Values estimated by a neural network for materials that may not exist

compound; space group; system; functional; remark; transition level above valence band (0/-1) [eV]
aluminum orthovanadate (AlVO4); P-1; In-on-Al substitution (In(Al)); ML-r²SCAN with HSE06 band edges; further charges may be stable; 4.6
Ca2P2S6; P21/c; Br-on-S substitution (Br(S)); ML-r²SCAN with HSE06 band edges; further charges may be stable; 2.3
Mg4P6N12S; I-43m; F on S's site; ML-hybrid DFT (HSE06); further charges may be stable; 4.4
CdPSbSi; Cc; Zn-on-Si substitution (Zn(Si)); ML-hybrid DFT (HSE06); further charges may be stable; 0.1
CdLi2SSe3Si; Cm; S monovacancy (V(S)); ML-DD-RSH-CAM; further charges may be stable; 3.5
K4O12SrU3; Im-3m; K on the O site (K(O)); ML-hybrid DFT (HSE06); further charges may be stable; 3.4
YScSe3; C2/m; Zn on Sc's site; ML-hybrid DFT (HSE06); further charges may be stable; 0.1
benitoite-type BaO9Si3Sn; -; Al-on-Sn substitution (Al(Sn)); ML-r²SCAN with HSE06 band edges; further charges may be stable; 1.8